Approximate values: calculated results with some random noise added.

When the vacancy-La pair (VO–LaZr) in monoclinic zirconium(IV) oxide is treated with approximate HSE06, the (0/−1) CTL below the CBM is 1.3 eV.
Our approximate HSE06 estimate of the E_bind (neutral defects, positive if bound) for Sn on In's site next to interstitial H in InGaZnO4 (P2/m, an ordered alloy) is about -0.08 eV.
Approximate PBE0 E_bind (Ge_Zr′′ + Sc_Zr′ -> (Ge_Zr-Sc_Zr)′′′, positive if bound) for Ge on Zr's site next to Sc on Zr's site in monoclinic ZrO2 (P21/c): -0.3 eV.
With exchange and correlation described by approximate HSE06 + spin-orbit coupling, the electron barrier from GaAs into In0.125Ga0.875As0.875P0.125 for GaAs/In0.125Ga0.875As0.875P0.125 on GaAs(110) is -0.02 eV.
Density functional theory with approximate r²SCAN puts the impurity segregation energy (interface minus bulk GaN) for As in place of N at the interface of In0.25Ga0.75N on GaN(0001) (2.85×10¹⁴ per cm²) at about -0.5 eV.
Q: What is the approximate HSE06 barrier to long-range migration in three dimensions for Pd_i diffusion in bixbyite scandium sesquioxide (Ia-3, cubic, charge state 0)? A: 1.3 eV.
The approximate r²SCAN monovacancy formation energy for diffusion of Cu-site Co via Cu vacancies in copper is 1.2 eV.
Applied to Pnma NiGe(011) on P63mc CdS(10-10) (remark: this method failed a lab check: a barrier's change between two metals on one substrate), approximate r2SCAN+rVV10 with HSE06 band edges gives the hole Schottky barrier as about 1.81 eV.
Based on approximate r²SCAN, the migration energy barrier along the [0 0 1] direction for F_i diffusion in rutile tin(IV) oxide (P4_2/mnm, tetragonal, charge state -1) is estimated at about 0.16 eV.
Based on approximate HSE06, the (+2/+1) CTL above the VBM for the Zn-C pair (ZnAl–CO) in alpha-aluminum(III) oxide (R-3c, rhombohedral) is estimated at 3.12 eV.
We report the approximate r²SCAN interfacial segregation energy (Ge bulk reference) for Mg in place of Ge or Si at the interface of Ge on Si0.25Ge0.75(001) (0.79×10¹⁴ per cm²) (remark: the alloy is an ordered stand-in) as 0.07 eV.
For interfacial P-site Sb in the In0.5Al0.5P/In0.5Ga0.5P(001) heterostructure (1.55×10¹⁴ per cm²), the impurity segregation energy (interface minus bulk In0.5Ga0.5P) expected from approximate r²SCAN is 0.0 eV.
